Approximate values from a learned model.

crystal; theory; remark; result
β-K2SO4 (100) with an orthorhombic Cs2P3 (111) overlayer; ML-r²SCAN+rVV10 with HSE06 band edges; -; valence band offset (Cs2P3 relative to K2SO4) 4.01 eV
hexagonal MoTe2 (0001) with a cubic NaCl (100) overlayer; ML-r²SCAN+rVV10 with HSE06 band edges; -; valence band offset (NaCl relative to MoTe2) -2.52 eV
tetragonal SrS2 (112) with a tetragonal AlInP2 (001) [zincblende (100)] overlayer, lattice match 3; ML-r²SCAN+rVV10 with HSE06 band edges; -; valence band offset (AlInP2 relative to SrS2) -0.08 eV
CsIBr2 (12-32) (R-3m) with a trigonal MgBr2 (0001) overlayer; ML-r²SCAN+rVV10 with HSE06 band edges; -; valence band offset (MgBr2 relative to CsIBr2) -1.50 eV
trigonal CaSb2O6 (10-12) with a trigonal La2O3 (01-11) overlayer; ML-r²SCAN+rVV10 with HSE06 band edges; -; valence band offset (La2O3 relative to CaSb2O6) 1.44 eV
rhombohedral RbSmO2 (0001) with an orthorhombic PdP2O6 (010) overlayer; ML-r²SCAN+rVV10 with HSE06 band edges; 4f levels left out; valence band offset (PdP2O6 relative to RbSmO2) -1.84 eV
InSe (0001) (P-6m2) with a rhombohedral KNdTe2 (0001) overlayer; ML-r²SCAN+rVV10 with HSE06 band edges; 4f levels left out; valence band offset (KNdTe2 relative to InSe) 1.58 eV
cubic InP (110) with a TiO2 (100) (P42/mnm) overlayer; ML-r²SCAN+rVV10 with HSE06 band edges; -; valence band offset (TiO2 relative to InP) -2.31 eV
F-43m ZnSe(110) on P63mc AlN(11-20); ML-r²SCAN+rVV10 with HSE06 band edges; -; valence band offset (ZnSe relative to AlN) 1.32 eV
tetragonal InGaSb2 (100) [zincblende (110)] with a cubic NaCl (110) overlayer, lattice match 2; ML-r²SCAN+rVV10 with HSE06 band edges; -; valence band offset (NaCl relative to InGaSb2) -4.21 eV
zircon-type GdVO4 (100) with a tetragonal SrMoO4 (101) overlayer; ML-r²SCAN+rVV10 with HSE06 band edges; 4f levels left out; valence band offset (SrMoO4 relative to GdVO4) -0.02 eV
cubic ZrOS (100) with a tetragonal AlInP2 (100) [zincblende (110)] overlayer; ML-r²SCAN+rVV10 with HSE06 band edges; -; valence band offset (AlInP2 relative to ZrOS) 1.40 eV